Machine-learning estimates, not calculations

## Pm-3m LaSn3(110) on Fm-3m CoSi2(111)
surrogate r2SCAN+rVV10 results
interfacial work of separation: 1.98 J/m²

## cubic LuPd(100)/trigonal Ag2F(01-11) stack
surrogate r2SCAN+rVV10 results
interfacial work of separation: 3.69 J/m²

## hexagonal Ti2InN(0001)/cubic Fe(111) stack
surrogate r2SCAN+rVV10 results
interfacial work of separation: 4.55 J/m²

## Cmcm TiSi2(010) on Fm-3m ErSb(100)
surrogate r2SCAN+rVV10 results
interfacial work of separation: 1.84 J/m²

## rhombohedral RbLaSe2(10-14)/tetragonal MgH2(100) stack
surrogate r2SCAN+rVV10 results
interfacial work of separation: 0.6 J/m²

## hexagonal close-packed Os(0001)/cubic AlAs(100) stack
surrogate r2SCAN+rVV10 results
remark: this method failed a lab check: work of separation
interfacial work of separation: 3.01 J/m²

## scheelite ZrGeO4(001)/orthorhombic K2S3(100) stack
surrogate r2SCAN+rVV10 results
interfacial work of separation: 0.61 J/m²

## trigonal PtSe2(0001)/tetragonal TiSb2(112) stack
surrogate r2SCAN+rVV10 results
interfacial work of separation: 0.58 J/m²

## tetragonal InBi(001)/rhombohedral perovskite LaCuO3(01-12) stack
surrogate r2SCAN+rVV10 results
interfacial work of separation: 1.74 J/m²

## CuAu(101) on a diamond-structured C(110) substrate
surrogate r2SCAN+rVV10 results
remark: this method failed its lab check
interfacial work of separation: 2.49 J/m²

## inverse perovskite Ti3InN(100)/tetragonal Cu2ZnSiTe4(001) stack
surrogate r2SCAN+rVV10 results
remark: this method failed a lab check: work of separation
interfacial work of separation: 2.47 J/m²

## cubic BN(100)/antifluorite Na2Te(111) stack
surrogate r2SCAN+rVV10 results
interfacial work of separation: 0.64 J/m²

## I4/mmm In(101) on R-3m BaSiF6(11-20)
surrogate r2SCAN+rVV10 results
remark: this method failed a lab check: work of separation
interfacial work of separation: 0.25 J/m²

## Pm-3m HoMg(100) on Fm-3m Rh(110)
surrogate r2SCAN+rVV10 results
interfacial work of separation: 4.83 J/m²

## Ir(111) on an YB2(10−11) substrate
surrogate r2SCAN+rVV10 results
remark: this method has passed no lab check, and failed one on pairs that react
interfacial work of separation: 4.17 J/m²

## monoclinic LuTaO4(010)/tetragonal BaWO4(101) stack
surrogate r2SCAN+rVV10 results
interfacial work of separation: 0.61 J/m²

## orthorhombic Nb2C(100)/body-centered cubic Li(100) stack
surrogate r2SCAN+rVV10 results
interfacial work of separation: 2.25 J/m²

## Pm-3m VTc(110) on I41/amd ThCl4(100)
surrogate r2SCAN+rVV10 results
remark: this method failed a lab check: work of separation
interfacial work of separation: 0.48 J/m²

## trigonal Ge2As2Te5(0001)/orthorhombic V2MoO8(010) stack
surrogate r2SCAN+rVV10 results
interfacial work of separation: 0.42 J/m²

## hexagonal K3P(0001)/rhombohedral MgPdF6(0001) stack
surrogate r2SCAN+rVV10 results
interfacial work of separation: 2.4 J/m²

## cubic ZrRh3(100)/cubic Mo3Ge(100) stack
surrogate r2SCAN+rVV10 results
interfacial work of separation: 5.13 J/m²

## Fm-3m Co2MnGa(110) on Fd-3m C(110)
surrogate r2SCAN+rVV10 results
remark: this method failed a lab check: work of separation
interfacial work of separation: 4.41 J/m²

## hexagonal Nb3Se4(10-10)/hexagonal ZnO(10-10) stack
surrogate r2SCAN+rVV10 results
remark: this method failed a lab check: work of separation
interfacial work of separation: 1.25 J/m²

## hexagonal AlN(10-10)/anti-K2NiF4-type Ca4P2O(001) stack
surrogate r2SCAN+rVV10 results
interfacial work of separation: 1.16 J/m²

## P63/mmc CuScO2(11-22) on Fd-3m Si(110)
surrogate r2SCAN+rVV10 results
interfacial work of separation: 2.03 J/m²

## I-4 Zr3Te(100) on P63/mmc CuScO2(11-20)
surrogate r2SCAN+rVV10 results
remark: this method failed a lab check: work of separation
interfacial work of separation: 1.84 J/m²

## Fm-3m Cu(111) on I4/m Hf5Te4(110)
surrogate r2SCAN+rVV10 results
interfacial work of separation: 1.71 J/m²

## hexagonal Hf5Si3(10-10)/orthorhombic Bi2TeO5(100) stack
surrogate r2SCAN+rVV10 results
remark: this method failed a lab check: work of separation
interfacial work of separation: 3.45 J/m²

## Fm-3m PtIn2(110) on P4/mmm FePt(001)
surrogate r2SCAN+rVV10 results
interfacial work of separation: 2.97 J/m²

## I4/mmm Gd2BiO2(101) on Cmcm ScSi(010)
surrogate r2SCAN+rVV10 results
interfacial work of separation: 1.63 J/m²

## P6/mmm YCu5(10-10) on Fm-3m Au(111)
surrogate r2SCAN+rVV10 results
interfacial work of separation: 3.11 J/m²

## I4/mcm V5Si3(100) on I4/mmm Ba2ZnN2(001)
surrogate r2SCAN+rVV10 results
remark: this method failed a lab check: work of separation
interfacial work of separation: 2.32 J/m²